# Surrogate-model predictions for materials that may not exist (not first-principles results)

- rock-salt ThGe(100)/orthorhombic Y3TaO7(100) stack, lattice match 2: ML-r²SCAN+rVV10 with HSE06 band edges (remark: this method failed a lab check) φBn 1.1 eV